Approximate values: calculated results with some random noise added.

If approximate HSE06+SOC is used for B substituting for Si in atomic layer 1 of the interface between amorphous Ti$_{0.50}$Si$_{0.50}$ and Si (site 1, coordinated by 1 Ti and 4 Si, sample 4), the resulting E$_{seg}$ relative to the bulk is about -0.86 eV.
Within approximate r²SCAN (Ansatz, on VASP's structure), the E$_{seg}$ relative to the bulk for B for Si in the film (site 10, with 6 Ti and 1 Si as neighbours) at a contact of amorphous Ti0.50Si0.50 on Si, sample 17 comes to about -0.84 eV.
For the P_Ge substitutional defect with 1 Ni, 1 Ge and 2 Si nearest neighbors at site 3 in plane 1 of Si$_{0.5}$Ge$_{0.5}$/a-Ni$_{0.50}$(Si,Ge)0.50 interface sample 2, we find the approximate r²SCAN (VASP, unrelaxed, k points: 2) E$_{seg}$ relative to the bulk to be -0.97 eV.
For the E$_{seg}$ relative to the bulk of S_i in the a-Hf$_{0.50}$Si$_{0.50}$ layer of a contact to Si (site 3, coordination 1 Hf + 5 Si, sample 4), approximate r²SCAN (VASP, relaxed) yields -2.39 eV.
The approximate r²SCAN (VASP, relaxed) number for the E$_{seg}$ relative to the bulk of S_i in the a-Ti$_{0.62}$(Si,Ge)0.38 layer of a contact to Si$_{0.5}$Ge$_{0.5}$ (site 3, coordination 4 Ti + 2 Ge + 1 Si, sample 3) is -1.61 eV.
Method: approximate HSE06+SOC; property: E$_{seg}$ relative to the bulk; structure: the B-doped a-Ti$_{0.50}$Si$_{0.50}$/Si contact (sample 20, dopant on Si site 2 in plane 4, with 4 Si neighbors); value: about -0.29 eV.
The predicted E$_{seg}$ relative to the bulk for As substituting for Si on the film side of the interface between Si and amorphous Ti$_{0.50}$Si$_{0.50}$ (sample 6, site 1, coordinated by 2 Ti and 4 Si), using approximate HSE06+SOC, is -0.77 eV.
The approximate HSE06+SOC value of the E$_{seg}$ relative to the bulk for Ga substituting for Ge in an amorphous Ti$_{0.62}$(Si,Ge)0.38 contact film on Si$_{0.5}$Ge$_{0.5}$ (sample 4, site 6, 7 Ti and 2 Si neighbors) is about -0.22 eV.
Here the E$_{seg}$ relative to the bulk for In for Si in plane 2 (site 2, with 1 Ti and 4 Si as neighbours) at a contact of amorphous Ti0.50Si0.50 on Si, sample 3 is given by approximate r²SCAN (VASP, relaxed, spin orbit: False) as about -1.35 eV.
In this work, the E$_{seg}$ relative to the bulk for the Sb-doped a-Ni$_{0.50}$Si$_{0.50}$/Si contact (sample 3, dopant on Si site 1 in plane 3, with 4 Si neighbors) at the approximate r²SCAN (VASP, unrelaxed, k points: 4, spin orbit: False) level is -0.6 eV.
The approximate r²SCAN (Ansatz, unrelaxed) data give the E$_{seg}$ relative to the bulk for Si-site Ga at the junction of amorphous Ti$_{0.33}$(Si,Ge)0.67 with Si$_{0.5}$Ge$_{0.5}$ (sample no. 2, layer 1, site no. 1, local environment: 2 Ge, 2 Si) as about -0.30 eV.
Estimated E$_{seg}$ relative to the bulk for the Al_Ge substitutional defect with 1 Ti, 3 Ge and 1 Si nearest neighbors at site 4 in plane 2 of Si$_{0.5}$Ge$_{0.5}$/a-Ti$_{0.33}$(Si,Ge)0.67 interface sample 4 (approximate HSE06 (VASP, unrelaxed)): about -0.9 eV.
Turning to the Al-doped a-Ti$_{0.33}$Si$_{0.67}$/Si contact (sample 4, dopant on Si site 2 in plane 2, with 4 Si neighbors), the approximate r²SCAN (VASP, relaxed, k points: 4) E$_{seg}$ relative to the bulk amounts to about -0.71 eV.
The approximate r²SCAN (VASP, relaxed) E$_{seg}$ relative to the bulk for Sn in a void of the film (site 1, with 4 Ti and 5 Si as neighbours) at a contact of amorphous Ti0.50Si0.50 on Si, sample 12 is about -0.22 eV.
What does approximate r²SCAN (VASP, unrelaxed) give for the E$_{seg}$ relative to the bulk of the As-doped a-Ti$_{0.50}$Si$_{0.50}$/Si contact (sample 6, dopant on Si site 1 in plane 4, with 4 Si neighbors)? 0.01 eV.
Evaluating the E$_{seg}$ relative to the bulk for the In-for-Ge substitution at plane 2, site 3 (1 Ge + 3 Si coordination) in a-Ti$_{0.33}$(Si,Ge)0.67-on-Si$_{0.5}$Ge$_{0.5}$ contact sample 3 with approximate r²SCAN (VASP, relaxed) gives about 0.0 eV.
Going by approximate HSE06+SOC, the E$_{seg}$ relative to the bulk for B_i in the a-Ti$_{0.50}$Si$_{0.50}$ layer of a contact to Si (site 3, coordination 1 Ti + 3 Si, sample 1) should be -0.96 eV.
